RbNaThCl6 (P41212) by ML-r²SCAN+rVV10 -> electron density-of-states effective mass 35 m0
monoclinic HfV2S6 (#8) by ML-r²SCAN+U shifted to the HSE06 gap -> ideal PCE at 0.5 μm absorber thickness (direct transitions only) 28 %
orthorhombic Zr4CoC2 (#63) by ML-DFT-r2SCAN -> position of the lowest plasmon resonance 17 eV
orthorhombic ScPdPtAg (#47) by ML-DFT-r2SCAN -> spin-orbit-corrected formation energy per atom -0.8 eV per atom
triclinic ZnGa2Te3S(1-10) (#1), from the bulk band edges by ML-r²SCAN+rVV10 -> E_vac − E_CBM 4.1 eV
monoclinic Na4LiClO6 (#15) by ML-r²SCAN+SOC -> valence-band spin-splitting constant 0.000 eV Å
monoclinic K2BaPbF6 (#14) by ML-r²SCAN+rVV10 -> magnetic moment per atom 0.00 μB/atom
orthorhombic Cr4B (#63) by ML-DFT-r2SCAN -> D(E_F) 0.28 per eV per atom
trigonal Li2ZrBr6 (#162) by ML-r²SCAN+rVV10 shifted to the HSE06 gap -> refractive index n in the crystallographic c direction at λ = 589 nm 2.0
trigonal ZrSc2C (#164) by ML-DFT-r2SCAN -> D(E_F) 0.57 per eV per atom
cubic MnNiRhIn (#216) by ML-DFT-r2SCAN -> J_s 1.02 T
monoclinic FrYH2As2O8 (#15) by ML-DFT-r2SCAN -> phonon contribution to the Helmholtz free energy (T = 298 K) 67 meV per atom